Q: What does ML-r²SCAN give for the a-HfSiO₄/Co₃Ru interface (remark: a learned potential made the glass; this method failed a lab check)?
A: The effective work function is 4.53 eV.

Q: What does ML-HSE06 give for the (001) surface of MgZnSe2 [P-4m2] (from the bulk band edges)?
A: The ionization energy is 6.48 eV.